Estimates from a network trained on simulations for real and hypothetical materials (not simulated directly)

When monoclinic BiMn2GaS6 [P21/m, #11] is calculated with ML-r²SCAN, the shear modulus is 20 GPa. We ran ML-r²SCAN on triclinic Ti15VO24 [P1, #1] and found that its shear modulus is 77 GPa.